Surrogate-model predictions

Task: estimate the ML-predicted r2SCAN+rVV10 result for Pd(111) deposited on WSi2(110) (molybdenum disilicide type) (remark: this method has passed no lab check, and failed one on pairs that react).
Answer: work of separation 4.3 J/m²

Task: estimate the ML-predicted r2SCAN+rVV10 result for P-3m1 Sm2O2S(0001) on I4/mcm TlInTe2(110).
Answer: work of separation 0.4 J/m²

Q: What does ML-predicted r2SCAN+rVV10 give for Pm-3m LaPd3(111) on P63mc MoN(11-20)?
A: The work of separation is 3.1 J/m².

Q: What does ML-predicted r2SCAN+rVV10 give for Rh(001) on RuB2(210) (ruthenium diboride structure) (remark: this method has passed no lab check, and failed one on pairs that react)?
A: The work of separation is 4.5 J/m².

Task: estimate the ML-predicted r2SCAN+rVV10 result for orthorhombic TaNi3(001) deposited on rhombohedral Ti2O3(0001).
Answer: work of separation 2.6 J/m²

Q: What does ML-predicted r2SCAN+rVV10 give for P-6m2 WC(11-20) on I-42d SiO2(001) (remark: this method failed a lab check: work of separation)?
A: The work of separation is 2.4 J/m².

Q: What does ML-predicted r2SCAN+rVV10 give for cubic CoSi2(111) deposited on trigonal SiTe2(10-10)?
A: The work of separation is 1.3 J/m².

Task: estimate the ML-predicted r2SCAN+rVV10 result for fcc Pd(110) deposited on trigonal Ag2F(01-11).
Answer: work of separation 2 J/m²